Surrogate-model predictions for real and hypothetical materials (not simulated directly):

Li3Pd3S4Ta (101) surface (I-42m, No. 121); ML-r²SCAN; surface energy σ: 0.5 J/m²
Ba5Ga6O14 (P21/c, No. 14), Ge replacing Ga; an ML model of the study of a defect (r2SCAN, against HSE06's band edges, with one trapped carrier's self-interaction removed) (remark: further charges may be stable); E_f(defect) at E_F = (E_V + E_C)/2 for the most favorable chemical potentials: -0.3 eV
Ag2As2Li3Na (001) surface (P-4m2, No. 115); ML-r2SCAN+rVV10; ionisation energy: 2.5 eV
Co2InSn (Fm-3m), (100) surface; ML-RPBE; E_ad of C using RPBE: 2.2 eV
AsGdSr4Te4 (I4/mmm, No. 139); ML-r2SCAN+rVV10; bulk modulus B_0: 41 GPa
NbSc2V2 (211) surface (I4/mmm, No. 139); ML-PBEsol; work function Φ: 3.5 eV
Co8NiTe5 (I-42m, No. 121); ML-r2SCAN+rVV10; formation energy: 0.1 eV per atom
Mg13Se7S6 (P21), N on S's site, in the growth that favours it most; ML-r2SCAN with HSE06 band edges (remark: further charges may be stable); formation energy ΔE_f with the Fermi level at the center of the bandgap: 1.4 eV